## trigonal Cs2PtC2(11-20) grown on tetragonal MgH2(101)
ML-r2SCAN+rVV10 results
remark: this method failed a lab check
interfacial work of separation: 0.4 J/m²

## trigonal Ag2BaS2(0001) grown on orthorhombic Pb2OClF(001)
ML-r2SCAN+rVV10 results
remark: this method failed a lab check
interfacial work of separation: 0.6 J/m²

## orthorhombic Zr3AlN(010) grown on tetragonal BaTe3(100)
ML-r2SCAN+rVV10 results
remark: this method failed a lab check
interfacial work of separation: 3.0 J/m²

## bcc Cr(100) grown on tetragonal Co2B(110)
ML-r2SCAN+rVV10 results
remark: this method failed a lab check
interfacial work of separation: 4.5 J/m²

## trigonal SiTe2(01-11) grown on monoclinic LuTaO4(010)
ML-r2SCAN+rVV10 results
remark: this method failed a lab check
interfacial work of separation: 0.3 J/m²

## TiO2(110) (P4_2/mnm) grown on tetragonal TaP(101)
ML-r2SCAN+rVV10 results
remark: this method failed a lab check
interfacial work of separation: 1.3 J/m²

## tetragonal LaCuOS(102) grown on cubic LaAlO3(110)
ML-r2SCAN+rVV10 results
remark: this method failed a lab check
interfacial work of separation: 1.2 J/m²

## Fm-3m GeTe(100) on F-43m BeS(110), fit 2
ML-r2SCAN+rVV10 results
remark: this method failed a lab check
interfacial work of separation: 0.3 J/m²

## F-43m GaSb(110) on Pnma BaCl2(100)
ML-r2SCAN+rVV10 results
remark: this method failed a lab check
interfacial work of separation: 0.4 J/m²

## rock-salt NbN(100) grown on body-centered cubic W(110)
ML-r2SCAN+rVV10 results
remark: this method failed a lab check
interfacial work of separation: 3.6 J/m²

## anti-K2NiF4-type Ca4Bi2O(001) grown on orthorhombic CaSc2O4(001)
ML-r2SCAN+rVV10 results
remark: this method failed a lab check
interfacial work of separation: 1.0 J/m²

## Pbcn Mo2C(101) on P42/nmc HfO2(100), fit 2
ML-r2SCAN+rVV10 results
remark: this method failed a lab check
interfacial work of separation: 2.3 J/m²

## tetragonal AgInSe2(103) grown on tetragonal TiAl(110), coincidence cell 4
ML-r2SCAN+rVV10 results
remark: this method failed a lab check
interfacial work of separation: 2.0 J/m²

## α-Co2Si(001) grown on D019 Ti3Al(0001)
ML-r2SCAN+rVV10 results
remark: this method failed a lab check
interfacial work of separation: 4.8 J/m²

## hexagonal Mo2GaC(0001) grown on rhombohedral NiTiO3(0001)
ML-r2SCAN+rVV10 results
remark: this method failed a lab check
interfacial work of separation: 2.5 J/m²

## trigonal Sc2C(10-10) grown on tetragonal Si3Ge(210) [diamond structure (310)]
ML-r2SCAN+rVV10 results
remark: this method failed a lab check
interfacial work of separation: 2.9 J/m²